NaTaN2 (P41212), nitrogen self-interstitial (N_i) / ML-r2SCAN with HSE06 band edges (remark: further charges may be stable) / (+1/0) CTL above the VBM 1.01 eV